ML estimates for materials that may not exist (not first-principles results).

InGaSi2S2 (space group R-3m) was studied in ML-r2SCAN+rVV10, where its average sound velocity equals 3.08 km/s.
Within ML-r2SCAN, Hf2Si (space group P-62m) is found to have an average sound velocity of 3.12 km/s.
Within ML-r2SCAN+rVV10, Ti2PO2 (space group R-3m) is found to have an average sound velocity of 4.04 km/s.
MnCr2InC (space group C2/m) was studied in ML-r2SCAN, where its average sound velocity equals 3.73 km/s.
Within ML-r2SCAN, YBiLi2O2Se2 (space group P4mm) is found to have an average sound velocity of 2.75 km/s.
EuLi2 (space group Imma) was studied in ML-r2SCAN, where its average sound velocity equals 1.67 km/s.
Within ML-r2SCAN, InSc(BO3)2 (space group R-3) is found to have an average sound velocity of 4.76 km/s.
ScNiP (space group Pnma) was studied in ML-r2SCAN, where its average sound velocity equals 4.74 km/s.
Within ML-r2SCAN, YCo4Si6 (space group I-42m) is found to have an average sound velocity of 4.38 km/s.
Within ML-r2SCAN+rVV10, KCa2Cl5 (space group P2_1/c) is found to have an average sound velocity of 2.72 km/s.
Within ML-r2SCAN, NbCoAg (space group Cmcm) is found to have an average sound velocity of 2.69 km/s.
Sc3CAsN (space group P-3m1) was studied in ML-r2SCAN, where its average sound velocity equals 4.48 km/s.
Within ML-r2SCAN+U, K4Ni7(PO4)6 (space group P1) is found to have an average sound velocity of 3.58 km/s.
Within ML-r2SCAN, MgZrIr2Al (space group P-3m1) is found to have an average sound velocity of 2.61 km/s.
U2Pt2In (space group P4/mbm) was studied in ML-r2SCAN, where its average sound velocity equals 1.82 km/s.
La2TiIr4Si3 (space group P-4m2) was studied in ML-r2SCAN, where its average sound velocity equals 2.84 km/s.